Crystal & Method & Areal energy density of the interface [J m-2] \\
\hline
InGaAs$_2$(001) contacted by Ni$_3$Ge & ML-r²SCAN & 1.04 \\
GaP(100) contacted by CuSe$_2$ & ML-r²SCAN & 0.26 \\
4H-SiC(0001) contacted by ScRu & ML-r²SCAN & 1.15 \\
Nb3Pb on c-BN(001) & ML-r²SCAN & 3.44 \\
RuGa on BP(001) & ML-r²SCAN & 1.05 \\
AlGaN$_2$(0001) contacted by CuAl & ML-r²SCAN & 0.84 \\
4H-SiC(000$\bar{1}$) contacted by Re & ML-r²SCAN & 1.85 \\
SiGe(100) contacted by Mo$_3$Si & ML-r²SCAN & 1.48 \\